Q: What does an ML model of the study of adsorption in HSE06+D4 (starting from r²SCAN's structures) give for the (10-1) surface of Ti2CoAs3 (Cm)?
A: The adsorption energy of N by HSE06+D4 is -0.12 eV.

Task: estimate the ML-r²SCAN with HSE06 band edges result for a nickel monophosphide/silicon (111) Schottky junction (remark: this method failed a lab check).
Answer: electron barrier 0.55 eV

Q: What does ML-r²SCAN+U+rVV10 give for Rb₇U₄AgBr₂₄ (P2₁/c)?
A: The mean electron effective mass is 23.0 electron masses.

Task: estimate the ML-r²SCAN+U result for Co₂As₂O₇ (C2/m).
Answer: shear modulus 46.1 GPa